Rough figures, taken from calculations and perturbed at random

Formula & System & Functional & Remark & Result \\
\hline
beta-Ga2O3 & Be on Ga's site next to Mg on Ga's site & approximate HSE06 & - & neutral binding energy 1 eV \\
α-quartz SiO2 & C in place of one Si atom beside B replacing a Si atom & approximate HSE06 & - & binding energy at E_F = mid-gap -0.04 eV \\
bulk hexagonal BN & Al_B-C_B complex & approximate HSE06 & some electrons of Al_B–C_B(-2) may be the host's own; the host may rearrange around Al_B–C_B(-2); some electrons of Al_B(-2) may be the host's own & equilibrium binding energy at the conduction band's bottom 0.42 eV \\
polar orthorhombic HfO2 & La occupying one Hf site adjacent to an empty O lattice site & approximate HSE06 & - & binding energy (positive if they attract) (La_Hf(-1) + v_O(+1) → La_Hf–v_O(0)) 1.24 eV \\